Learned estimates of DFT results for real and hypothetical materials (not simulated directly):

| Formula | Symmetry | Method | Remark | Result |
|---|---|---|---|---|
| HfMnZnS4 | P4/n | ML-r2SCAN+rVV10 | - | formation energy -1.3 eV/atom |
| β-In0.25Ga1.75O3/β-Al1.25In0.5Ga0.25O3 on β-AlGaO3(010) | - | an ML model of a dielectric-dependent hybrid with spin–orbit coupling | this method failed a lab check | hole barrier from the first layer into the second 0.1 eV |
| Ta(100)/single-layer SnS contact | - | ML-r2SCAN+rVV10 | - | unrelaxed work of separation 5.0 J/m² |
| In$_{3}$Zn$_{2}$Ca$_{2}$ | Cmcm, orthorhombic | ML-r2SCAN meta-GGA | - | plasma frequency 3.8 eV |